Calculated results with some random noise added

monoclinic HfO2, La–La complex (La_Hf–La_Hf) | approximate HSE (remark: the host may rearrange around La_Hf–La_Hf(0)) | E_bind for (La_Hf–La_Hf)^{×} formed from La_Hf^{×} + La_Hf^{×} (positive = bound) 0.72 eV
HfZrO4 (Pc), Ga–C complex (Ga_Hf–C_O), modeled as an ordered alloy | approximate HSE | E_bind for (C_O–Ga_Hf)^{•} formed from C_O^{••} + Ga_Hf′ (positive = bound) 2.7 eV
diamond cubic Si, Pt–Bi complex (Pt_Si–Bi_Si) | approximate HSE | E_bind for (Bi_Si–Pt_Si)^{×} formed from Bi_Si^{•} + Pt_Si′ (positive = bound) 0.56 eV
ZB GaAs, Sn–S complex (Sn_Ga–S_As) | approximate HSE | E_bind for EF at midgap (positive = bound) -0.34 eV
baddeleyite (ZrO2), Ti–Sc complex (Ti_Zr–Sc_Zr) | approximate HSE | E_bind for neutral defects (positive = bound) 0.62 eV
quartz (SiO2) (P3221), S–As complex (S_O–As_Si) | approximate HSE | E_bind for neutral defects (positive = bound) 1.31 eV
4H-SiC (P63mc), O–B complex (O_i–B_Si) | approximate HSE (remark: B_Si–O_i can rearrange into a lower defect) | E_bind for EF at the CBM (positive = bound) -0.39 eV
cuprite Cu2O, vacancy–Mg complex (Vac_O–Mg_Cu) | approximate HSE (remark: the host may rearrange around Mg_Cu(-1)) | E_bind for (Mg_Cu–Vac_O)′ formed from Mg_Cu′ + Vac_O^{×} (positive = bound) -0.01 eV
Ga2O3 (C2/m), interstitial Be diffusion, β-phase, q=+2 | approximate r²SCAN | Em along [0 1 0] 1.83 eV
YOF (R-3m), interstitial Ni diffusion, rhombohedral, q=0 | approximate r²SCAN | migration barrier in the (0 0 1) plane 0.54 eV
HfSiO4 (I41/amd), vacancy–Ti complex (Vac_O–Ti_Hf) | approximate HSE | donor level (0/+) above Ev 3.85 eV
θ-Al2O3 (C2/m), Mg on Al's site next to Mg on Al's site | approximate HSE | E_bind for (Mg_Al–Mg_Al)′′ formed from Mg_Al′ + Mg_Al′ (positive = bound) -0.35 eV